Machine-learning estimates, not calculations

[ML-predicted r2SCAN+rVV10] Pbcn Mo2C(010) on Pm-3m LiTl(100): ideal work of separation (W_sep) = 2.46 J/m2